Learned estimates of DFT results.

Calculations on a EuSi2/AlGaN2(10-10) Schottky contact with ML-r2SCAN with HSE06 band edges (remark: this method failed a lab check) yield an electron barrier of 1.51 eV.
Calculations on AlBi3MnS7 (P6_3, hexagonal) with ML-HSE06 yield an electronic permittivity of 8.2.
Calculations on amorphous Zr16.1Al14.3Nb4.5O65 with ML-r2SCAN (remark: a learned potential made the glass) yield a static dielectric constant of 17.6.
Calculations on Ag5Se5Sn (131) (C2/m, monoclinic) with ML-r2SCAN yield a work function of 5.23 eV.
Calculations on amorphous SiO2/HfO2 with a mixed-oxide dipole layer (50% Ga, 50% Li) with ML-r2SCAN (remark: a learned potential made the glass; this method failed a lab check; the HfO2 is largely crystalline) yield a threshold shift of -0.529 V.
With ML-RPBE, we obtain for Mn3MoS6 (2-1-13) (R-3, rhombohedral) an adsorption energy of H by RPBE of 0.07 eV.
With ML-r2SCAN, we obtain for O15Sn4Ti4 (P-1, triclinic) a formation energy of -2.56 eV per atom.
With ML-r2SCAN, we obtain for NaFe(SeO4)2 (C2/m) (at 300 K) an isotopically pure lattice thermal conductivity of 1.82 W/(m K).
With ML-HSE06, we obtain for Cl3CsCu2 (010) (Cmcm, orthorhombic) (from the bulk band edges) an ionization energy of 5.38 eV.
Calculations on the (101) surface of Cd2ZnO3 (C2/m) with ML-r2SCAN yield an ionization energy of 5.08 eV.
Calculations on N23Sr22 (P3m1, trigonal) with ML-r2SCAN yield a bulk modulus of 53 GPa.
With ML-r2SCAN, we obtain for a neutral vanadium vacancy (Vac_V) in TiV6W5 (Immm, orthorhombic) (μ_V at the V-rich limit) a formation energy of 3.20 eV.
Calculations on In4Ti5 (10-10) (P6_3/mcm, hexagonal) with ML-r2SCAN yield a work function of 4.26 eV.
Calculations on Au2Cu5Pd (I4/mmm, tetragonal) with ML-r2SCAN yield an estimated band gap of 0.00 eV.
With ML-r2SCAN, we obtain for CuLaPd2Zn2 (P3m1, trigonal) an estimated band gap of 0.00 eV.
Calculations on AlB2CoO6 (010) (C2/c, monoclinic) (from the bulk band edges) with ML-HSE06 yield an ionization energy of 9.03 eV.
Calculations on BaCaO6Th2 (Aea2, orthorhombic) with ML-HSE06 yield an electronic permittivity of 3.78.
Calculations on the (11-23) surface of La12O17(TiO3) (R3) with ML-r2SCAN yield a surface energy of 0.82 J/m².
Calculations on the Si0.46875Ge0.53125/Ge interface on a (110) In0.375Al0.625As0.375P0.625 substrate with ML-HSE06 + SOC (remark: this method failed a lab check) yield an electron barrier from the first layer into the second of 0.09 eV.
Calculations on Cu on Ti's site in Mg4TiN4 (P-1) with ML-HSE06 (remark: further charges may be stable) yield a transition level above valence band (0/-1) of 1.24 eV.
Calculations on GaN6Nb3 (P1, triclinic) with ML-r2SCAN yield a formation energy of -0.88 eV per atom.
With ML-r2SCAN, we obtain for ordered Hf0.5Ti2.5Ru2 (P4/mmm, tetragonal) a plasma frequency of 3.36 eV.
With ML-r2SCAN with HSE06 band edges, we obtain for a NiSb/Si(111) Schottky contact (remark: this method failed a lab check) an electron barrier of 0.56 eV.
Calculations on Sr on Ag's site in Ag2CdGeSe4 (I-42m) with an ML model of the study of a defect (r2SCAN, against HSE06's band edges, with one trapped carrier's self-interaction removed) (remark: further charges may be stable) yield a defect's formation energy in mid-gap, under the growth that favours it of 1.11 eV.
With ML-r2SCAN+rVV10, we obtain for AsBe4Cu4P7S24 (001) (P-1, triclinic) an ionization energy of 5.91 eV.
With ML-r2SCAN, we obtain for AlAsSZn (Pca2_1, orthorhombic) (300 K) an isotopically pure lattice thermal conductivity of 14.6 W/(m K).
Calculations on Fe17Nb9Rh37Ru9 (Immm, orthorhombic) with ML-r2SCAN yield a bulk modulus of 241 GPa.
Calculations on the trigonal GeO2(10-11)/hexagonal CuI(10-10) interface with ML-r2SCAN+rVV10 (remark: this method failed a lab check) yield a work of separation of 0.66 J/m².
Calculations on the Si/Si0.96875Ge0.03125 interface on a (001) Si substrate with ML-HSE06 + SOC (remark: this method failed a lab check) yield an electron barrier from the first layer into the second of 0.01 eV.
Calculations on F9NpSr2Zn (Pna2_1, orthorhombic) with ML-r2SCAN yield an electron effective mass of 10.1 electron masses.
Calculations on BL In2S5 with ML-r2SCAN+rVV10 (remark: this method failed a lab check) yield a work of separation of 0.380 J/m².
Calculations on I4/mcm Ir3Si(101) on Fm-3m Cu(100), fit 4 with ML-r2SCAN+rVV10 (remark: this method failed a lab check) yield a work of separation of 3.87 J/m².